SrPbSF2 in No. 186 | ML-PBE0 | ε_s 32.3
Sc2AlSbO7 in Imma | ML-r²SCAN | ε_s 23.1
MgF3 in No. 148 | ML-PBEsol+U | ε_s 5.56
Y2SeO4 in No. 62 | ML-r²SCAN | ε_s 12.1
K3ScV2O8 in P-3m1 | ML-r²SCAN+U and HSE06 | ε_s 13.9
Na3(SeO4)F in No. 215 | ML-r²SCAN | ε_s 5.09
Be3Ti2O7 in No. 60 | ML-r²SCAN | ε_s 23.0
CsTl2FeH3WCl6 in No. 7 | ML-r²SCAN+U and HSE06 | ε_s 11.2
SrCoRuO6 in No. 149 | ML-r²SCAN | ε_s 18.9
Sc2GaF9 in No. 164 | ML-r²SCAN | ε_s 6.6
KDyZnSe3 in No. 63 | ML-r²SCAN and r²SCAN+rVV10 | ε_s 11.2
NaZn4As3 in R-3m | ML-r²SCAN and r²SCAN+rVV10 | ε_s 29.0
CoTiTaO6 in No. 35 | ML-r²SCAN+U and HSE06 | ε_s 44.4
Nd6Ta2TiWO19 in R-3 | ML-r²SCAN | ε_s 37.6
Ba8ZnRu7O28 in No. 46 | ML-r²SCAN, with HSE06's ε∞ | ε_s 25.7
Ra2Lu2ScF13 in No. 47 | ML-r²SCAN0 | ε_s 9.5